ML-r2SCAN predicts that orthorhombic tantalum platinum carbide (Ta4PtC2) (space group No. 63) has an elastic constant C66 of 168.2 GPa. ML-r2SCAN gives monoclinic Cd2K3SbO6 (space group No. 12) a magnetization M of 0.000 μB/atom. ML-r2SCAN+rVV10 and r2SCAN predicts that KTbGeSe4 (space group P21) has an energy harvesting figure of merit in the optimum orientation of 0.31 GPa. ML-r2SCAN gives Hf2Zn5FeRuPt5 (space group Pnma) an interband part of Im ε(ω) at a photon energy of 2 eV of 22.7. ML-r2SCAN+rVV10 gives trigonal BeInSbCl6 (space group No. 143) an estimated minimum vertical band gap in the presence of SOC of 3.16 eV. ML-r2SCAN predicts that CdZn4O4S (space group Imm2) (at 300 K) has a frequency at 50% cumulative lattice thermal conductivity of 56.9 1/cm. ML-r2SCAN predicts that orthorhombic Hf6Zr2CuSi4Ag2 (space group No. 63) has an optical reflectivity R at 450 nm of 45.3 %. ML-r2SCAN predicts that triclinic SnMnPSe3 (space group No. 2) has a r2SCAN band gap before spin-orbit correction of 0.55 eV. ML-r2SCAN+U gives monoclinic As12CoO20 (space group No. 8) a longitudinal wave velocity of 3.27 km s⁻¹. ML-r2SCAN+rVV10 predicts that monoclinic HgY4As2Se (space group No. 10) has an interband part of Im ε(ω) at a photon energy of 0.75 eV of 21.4. ML-r2SCAN+U gives monoclinic palladium vanadium fluoride (PdVF5) (space group No. 14) a mean-field critical temperature of 140 K. ML-r2SCAN predicts that triclinic Ru9Hg6Mn3Zr12C13 (space group No. 1) has an E_coh of 5.99 eV atom⁻¹. ML-r2SCAN and HSE06 predicts that triclinic sodium lithium mercury fluoride (NaLiHg2F6) (space group No. 1) has an absolute infrared intensity of the most intense band of 351 km/mol. ML-r2SCAN+U gives hexagonal copper tungsten oxide (Cu2W3O8) (space group No. 186) a largest site-resolved magnetic moment of 0.66 Bohr magnetons. ML-r2SCAN predicts that tetragonal intermetallic TmTi2Ru3 (space group No. 123) has a smallest principal Drude plasma energy ħω_p of 4.79 eV. ML-r2SCAN+rVV10 predicts that La3SeO2 (space group P-3m1) has an energy of the lowest plasmon mode of 9.2 eV.